Surrogate-model predictions

crystal, method, remark, work of separation [J m⁻²]
Sc5Si3(10-10)/Sb2S3(100) interface, surrogate r2SCAN+rVV10, this method failed a lab check: work of separation, 2.7
rhombohedral LaAlO3(11-20)/Ba4Sb2O(001) interface, surrogate r2SCAN+rVV10, -, 0.9
interface between Cu3Au(111) and Si2N2O(010), surrogate r2SCAN+rVV10, this method failed its lab check, 1.6
Fm-3m CaS(100) on I-4 Cu2ZnGeTe4(001), surrogate r2SCAN+rVV10, -, 0.5
P21/c Pd7Se2(001) on P63/mmc NiSb(10-11), surrogate r2SCAN+rVV10, -, 2.5
NiSi(011)/NbC(100) interface, surrogate r2SCAN+rVV10, -, 2.2
Pm-3m BaMoO3(100) on R-3m B13C2(0001), surrogate r2SCAN+rVV10, -, 3
interface between NiAl(110) and B-terminated W2B(001), surrogate r2SCAN+rVV10, "this method has passed no lab check, and failed one on pairs that react", 3.6
Pnma TiB(001) on Fm-3m Ac(100), surrogate r2SCAN+rVV10, -, 2.3
GaAs(100)/KMgF3(100) interface, surrogate r2SCAN+rVV10, -, 0.6
La2SiO5(100)/Sr2Nb2O7(010) interface, surrogate r2SCAN+rVV10, -, 0.9
Pt2B(0001)/Au(111) interface, surrogate r2SCAN+rVV10, -, 3.2
hexagonal CuAlO2(10-10)/MgGeAs2(110) interface, surrogate r2SCAN+rVV10, -, 0.6
BaWO4(101)/PbZrO3(011) interface, surrogate r2SCAN+rVV10, -, 0.9
interface between Pb(001) and O-terminated PtCoO2(0001), surrogate r2SCAN+rVV10, "this method has passed no lab check, and failed one on pairs that react", 2.3
Ir(001) on Ni2Si(101) (Co2Si structure), surrogate r2SCAN+rVV10, "this method has passed no lab check, and failed one on pairs that react", 4.9